Values estimated by a neural network for materials that may not exist

[ML-r²SCAN] TiCu5Ga2 in I4/mmm: optical absorption per unit volume of a small spherical particle in water between 700 and 1350 nm = 4.26 μm²/μm³
[ML-r²SCAN] NiLi3 in Cm: N(E_F) = 0.376 per eV per atom
[ML-r²SCAN] CuFe3Sc8Se16 in R3m: root mean square (RMS) electron velocity on the Fermi surface = 1.21 ×10⁵ m/s
[ML-r²SCAN shifted to the HSE06 gap] K3Rb(SO4)2 in #164: birefringence value (Δn) at λ = 589 nm = 0.0077